Within ML-r2SCAN meta-GGA, ZrScTi$_{2}$Nb$_{3}$Zn$_{8}$ (No. 156) is found to have a N(E$_{F}$) of 0.34 per eV per atom.